{"formula": "amorphous Bi22Sb21As21Se36", "xc": "ML-r2SCAN meta-GGA", "remark": "a learned potential made the glass", "static dielectric constant": 31.2}